Machine-learning estimates, not calculations

Formula & Case & Method & Binding energy Eb for Fermi level at the valence band maximum (positive if bound) [eV] \\
\hline
cubic ZnTe & Li-H pair (Li_Zn–H_i) & ML-HSE06 hybrid DFT & 0.71 \\